About these data: all values are estimated by a machine-learned model of the named method and are neither calculated nor measured. Some random noise has been added.

The ML-estimated r2SCAN meta-GGA result for the best-site segregation energy of Zn at a site normally held by Si placed at the NbGe₂-on-Si (111) interface (remark: an idealized interface) is about -1.66 eV.
Our ML-estimated HSE06 hybrid DFT estimate of the incremental binding energy (separate cluster and interstitial minus the combined complex, all neutral) for α-germanium containing the N interstitial attached to the As4V cluster is about 0.28 eV.
As for an interstitial Hf atom in the interfacial region of HfGe/Si (001) (remark: an idealized interface), the segregation energy (negative when the best interface site is more stable than a site inside the semiconductor) with ML-estimated r2SCAN meta-GGA comes out at about -3.47 eV.
Next is Sb on the W sublattice and N occupying one Se site on neighbouring sites in monolayer WSe₂, where ML-estimated HSE06 hybrid DFT puts the pairing energy (isolated neutral defects minus neutral pair, positive if bound) at 1.2 eV.
For the relaxed work of adhesion of a film of Cu (111) on Ta-ended Ta₂N (0001) (ε-Fe2N type) with Cl at 6.9 atoms per nm² at the interface (remark: this method has passed no lab check, and failed one on pairs that react), ML-estimated r2SCAN+rVV10 yields 0.49 J/m^2.
